Compound & Symmetry & System & Functional & Remark & Result \\
\hline
Tl$_{2}$NpPt$_{3}$O$_{12}$ & R$\bar{3}$m, rhombohedral & - & ML-r²SCAN+U & - & estimated E$_{gap}$ 0.3 eV \\
cubic CaF$_{2}$(110)/tetragonal ZnCN$_{2}$(100) junction & - & - & ML-r²SCAN+rVV10 with HSE06 band edges & - & VBO (film − the substrate) -3.0 eV \\
francium fluoride (FrF) & Pm$\bar{3}$m, cubic & - & ML-r2SCAN & - & compression modulus 30 GPa \\
Ag2In2SeS3 & C2 & La on Ag's site & ML-r²SCAN+rVV10 with HSE06 band edges & further charges may be stable & E(+/0) - E$_{VBM}$ 1.3 eV \\